Estimated by a model fitted to DFT

Formula, Space group, Case, Method, Result
monoclinic ZrO2, P2_1/c, Zn–Be defect pair (Zn_{Zr}–Be_{i}), estimated HSE06, binding energy (positive if they attract) (Fermi level at the host's own trapped hole's level) 0.41 eV
4H-SiC, P63mc, "S on C's site next to interstitial vanadium (V, which isn't a vacancy)", ML-HSE06, binding energy (positive if they attract) (S_C(+2) + vanadium_i(+2) → S_C–vanadium_i(+4)) -1.76 eV